Within ML-r2SCAN, Sc3Au2F3 in Cmcm is found to have a cohesive energy of 5.24 eV per atom.